Estimates, from a fitted model

# ML-estimated lattice constant a [angstroms]; ML-estimated melting point [K]; ML-estimated Debye θ [kelvins]; ML-estimated formation enthalpy [eV atom⁻¹]
YbIrSn (space group P63mc) 7.20 1785 210 -0.77
Ni3 Sn4 Sr3 (space group I$\bar{4}$3d, #220) 8.34 1221 230 -0.51
Mn1 Ni1 O6 Zr2 (space group R$\bar{3}$, #148) 5.452 1968 500 -2.91
SrCu$_2$As$_{1.52}$Sb$_{0.48}$ (space group I4/mmm, #139) 4.339 1242 230 -0.57
Cl3 La1 O12 (space group P6$_3$/m, #176) 8.45 531 290 -0.72
Mo1 P8 Pd1 (space group P$\bar{3}$1c, #163) 6.50 1314 550 -0.35
Ho2MnS4 (space group Fd-3m) 11.00 1829 260 -1.96
Dy3S4O12F (space group P63mc) 10.05 1173 320 -2.50
Cu2 P2 Sr1 (space group I4/mmm, #139) 4.075 1388 340 -0.66
As1 Hf1 O1 Y1 (space group P4/nmm, #129) 3.743 2216 310 -2.31
RbSrF3 (space group Pm-3m) 4.780 1372 300 -3.67
KCdSiS3F (space group P-6m2) 6.57 1091 250 -1.48
Nb2As0.9Se0.1C (space group P63/mmc) 3.301 2494 500 -0.75
Mn2Sb0.89Ge0.11 (space group P4/nmm) 4.437 1175 250 -0.11
Bi1 Cl1 Mg1 O2 (space group I4/mmm, #139) 4.540 1238 260 -1.97
B1 Be3 Dy1 (space group Pm$\bar{3}$m, #221) 3.972 1867 610 -0.30